Estimates for ideal, clean interfaces

We ran estimated r²SCAN+rVV10 on Pd(111) in contact with rock salt-structured TaN(110) (remark: this method has passed no lab check, and failed one on pairs that react) and found that its work of separation is 4.37 J/m². We ran estimated r²SCAN+rVV10 on orthorhombic Ag₃Sn(001) on rhombohedral Ni₃C(11-23) and found that its work of separation is 2.59 J/m².